Estimated by a model fitted to DFT

## Nb<sub>2</sub>O<sub>5</sub>(110)/Mg(0001) interface
ML-r²SCAN+rVV10 results
remark: this method failed a lab check: a work of adhesion's change between two substrates
work of separation: 1.48 J/m²

## MgAu(111) deposited on BaSrTi<sub>2</sub>O<sub>6</sub>(110) [perovskite (100)]
ML-r²SCAN+rVV10 results
remark: this method failed a lab check: work of separation
work of separation: 1.74 J/m²

## GaAs(111)B deposited on CaO<sub>2</sub>(001)
ML-r²SCAN+rVV10 results
work of separation: 1.1 J/m²

## NbO(100) deposited on MgAg(100)
ML-r²SCAN+rVV10 results
work of separation: 2.15 J/m²

## NbGa<sub>3</sub>(001) deposited on RbI(110)
ML-r²SCAN+rVV10 results
remark: this method failed a lab check: work of separation
work of separation: 0.42 J/m²

## α-W(110) deposited on Pt(111)
ML-r²SCAN+rVV10 results
work of separation: 5.77 J/m²

## MoC(10-11) deposited on TiGa<sub>3</sub>(001)
ML-r²SCAN+rVV10 results
work of separation: 4.14 J/m²

## IrGe(011) deposited on SnO<sub>2</sub>(101)
ML-r²SCAN+rVV10 results
remark: this method failed a lab check: work of separation
work of separation: 1.44 J/m²

## LiO(10-12) deposited on Na<sub>4</sub>OI<sub>2</sub>(001)
ML-r²SCAN+rVV10 results
work of separation: 0.76 J/m²

## P-1 CaGe2O5(010) on P-3m1 Pr2O2Se(0001)
ML-r²SCAN+rVV10 results
work of separation: 1.07 J/m²

## YNi<sub>2</sub>(100) deposited on V<sub>3</sub>Sb(100)
ML-r²SCAN+rVV10 results
work of separation: 3.93 J/m²

## SmRh(111) deposited on TiAl<sub>3</sub>(101)
ML-r²SCAN+rVV10 results
work of separation: 3.73 J/m²

## I4/m Nb5Se4(110) on P63/mmc CuS(0001)
ML-r²SCAN+rVV10 results
work of separation: 1.08 J/m²

## TiTe<sub>2</sub>(0001) deposited on Ru<sub>2</sub>Si(001)
ML-r²SCAN+rVV10 results
work of separation: 1.27 J/m²

## RbTbSe<sub>2</sub>(10-14) deposited on GaSb(110)
ML-r²SCAN+rVV10 results
work of separation: 0.39 J/m²

## CuAl(11-2) deposited on CoSi(100)
ML-r²SCAN+rVV10 results
work of separation: 2.81 J/m²

## Ni<sub>2</sub>Si(001) deposited on Ga<sub>4</sub>GeO<sub>8</sub>(20-1)
ML-r²SCAN+rVV10 results
remark: this method failed a lab check: work of separation
work of separation: 0.87 J/m²

## YAg(110) deposited on Sn(100)
ML-r²SCAN+rVV10 results
work of separation: 2.04 J/m²

## Ti<sub>3</sub>SiC<sub>2</sub>(0001) deposited on SnTe(100)
ML-r²SCAN+rVV10 results
remark: this method failed a lab check: work of separation
work of separation: 3 J/m²

## Rh(111) on B-ended W2B(001) (CuAl2 structure)
ML-r²SCAN+rVV10 results
remark: this method has passed no lab check, and failed one on pairs that react
work of separation: 4.95 J/m²

## Ba<sub>2</sub>Nb<sub>5</sub>O<sub>9</sub>(001) deposited on BaO(100)
ML-r²SCAN+rVV10 results
remark: this method failed a lab check: work of separation
work of separation: 1.58 J/m²

## Fm-3m Au(100) on I-42d CuInSe2(103)
ML-r²SCAN+rVV10 results
remark: this method failed a lab check: work of separation
work of separation: 1.35 J/m²

## tetragonal MoO<sub>2</sub>(100) deposited on BiCuS<sub>2</sub>(001)
ML-r²SCAN+rVV10 results
remark: this method failed a lab check: work of separation
work of separation: 0.34 J/m²

## HfS<sub>3</sub>(001) deposited on Lu<sub>2</sub>WO<sub>6</sub>(001)
ML-r²SCAN+rVV10 results
work of separation: 0.48 J/m²

## rhombohedral MoS<sub>2</sub>(0001) deposited on ilmenite-type CaSnO<sub>3</sub>(10-14)
ML-r²SCAN+rVV10 results
work of separation: 0.43 J/m²

## Ti<sub>2</sub>AlN(0001) deposited on KLaO<sub>2</sub>(10-14)
ML-r²SCAN+rVV10 results
remark: this method failed a lab check: work of separation
work of separation: 0.89 J/m²

## R-3m CaGa2As2(11-20) on C2/m BiSe2(10-1)
ML-r²SCAN+rVV10 results
work of separation: 1.03 J/m²

## R3m InSe(0001) on P-3m1 SnSe2(0001)
ML-r²SCAN+rVV10 results
work of separation: 0.28 J/m²

## Fe<sub>3</sub>Si(110) deposited on BaCu<sub>2</sub>O<sub>2</sub>(100)
ML-r²SCAN+rVV10 results
remark: this method failed a lab check: work of separation
work of separation: 1.58 J/m²

## CdAs<sub>2</sub>(110) deposited on MnF<sub>2</sub>(110)
ML-r²SCAN+rVV10 results
work of separation: 0.5 J/m²

## IrO<sub>2</sub>(101) deposited on FePd(001)
ML-r²SCAN+rVV10 results
work of separation: 5 J/m²

## MnAl(201) deposited on YTaO<sub>4</sub>(001)
ML-r²SCAN+rVV10 results
remark: this method failed a lab check: work of separation
work of separation: 1.27 J/m²